# Machine-learning estimates for materials that may not exist (not calculations)

The (11-26) facet of CuMgMo2N3 (R-3m) was studied in ML-r2SCAN meta-GGA, where its workfunction equals 3.97 eV.

Within ML-r2SCAN+rVV10, C4H10IFGa (P21/c) is found to have a valence-band hole effective mass of 5.4 mₑ.

Within ML-r2SCAN meta-GGA, Zn3Sn4VAs16O48 (P2) is found to have a rigidity modulus of 31.3 GPa.

Within ML-r2SCAN meta-GGA, LaScGaBO6 (Cm) is found to have a bulk modulus B0 of 160 GPa.

Within ML-HSE06 hybrid DFT, the (102) facet of ordered Mg0.5Cd0.5BeS2 (I-42m) (from the bulk band edges) is found to have an ionization potential of 6.82 eV.

Within ML-r2SCAN+rVV10, the (111) facet of Tl4Ga4O13 (F-43m) is found to have a surface energy σ of 0.99 J/m^2.

O vacancy in Li3PaO4 (P2/c) was studied in ML-r2SCAN with HSE06 band edges (remark: further charges may be stable), where its (+1/0) level relative to the valence band maximum equals 3.99 eV.

melt-quenched amorphous (ZrO2)0.528(La2O3)0.227(SiO2)0.135(TiO2)0.11 was studied in ML-r2SCAN+rVV10 (remark: a learned potential made the glass), where its modulus of elasticity equals 102 GPa.

ScZrSb2 (I41/amd) was studied in ML-r2SCAN+rVV10, where its ħω_p equals 3.90 eV.

Within ML-HSE06 with spin–orbit coupling, the In0.4375Ga0.5625As–In0.625Al0.25Ga0.125As heterointerface on In0.375Al0.625As(001) (remark: this method failed a lab check) is found to have a ΔEv (first layer relative to the second layer) of 0.08 eV.

cubic La2Hf2O7(110) with a tetragonal InGaAs2(100) [zincblende (110)] overlayer was studied in ML-r2SCAN+rVV10 with HSE06 band edges, where its ΔEv (film relative to the substrate) equals 3.01 eV.

A Ta_Ga center in GaTaO4 (C2/m) was studied in ML-r2SCAN with HSE06 band edges (remark: further charges may be stable), where its (0/-1) level relative to the valence band maximum equals 5.04 eV.

Within ML-HSE06 hybrid DFT, melt-quenched amorphous Ge46Sb5Se49 (at.%) (remark: a learned potential made the glass) is found to have a predicted E_gap (excl. tail states) of 1.75 eV.

Ca3Zn4CuPt (P21/m) was studied in ML-r2SCAN meta-GGA, where its predicted band gap equals 0.00 eV.

Sr2MgAlB3O9 (P63/m) was studied in ML-r2SCAN0, where its formation energy from the elements equals -3.12 eV/atom.

The (110) facet of GdGaGe2O7 (C2/c) was studied in ML-r2SCAN meta-GGA, where its ionization potential equals 7.39 eV.

Ti5Mn2O13 (P-1) was studied in ML-r2SCAN meta-GGA, where its bulk modulus B0 equals 195 GPa.

melt-quenched amorphous Si0.88Mg0.12O1.716N0.11 was studied in ML-r2SCAN meta-GGA (remark: a learned potential made the glass), where its formation energy per atom (ΔEf) equals -2.77 eV/atom.

The (100) facet of CeTeO4 (P21/c) was studied in ML-RPBE, where its DFT (RPBE) adsorption energy for O* equals 3.25 eV.

crystalline NbRh deposited on HfO2, with 2 interfacial O atoms per nm² was studied in ML-r2SCAN meta-GGA (remark: a learned potential made the glass), where its ideal work of separation with unrelaxed surfaces equals 3.53 J/m^2.

Ba12Pt5Ag (C2/m) was studied in ML-r2SCAN+rVV10, where its formation energy from the elements equals -0.57 eV/atom.

molybdomenite (PbSeO3) was studied in ML-r2SCAN meta-GGA, where its static k value equals 32.0.

Within ML-r2SCAN+rVV10, C11H12SrMoN2O9P2 (P-1) is found to have a predicted band gap of 2.55 eV.

Os(0001) on AlN(10−10) (wurtzite structure) was studied in ML-r2SCAN+rVV10 (remark: this method failed a lab check), where its interface separation energy equals 2.70 J/m^2.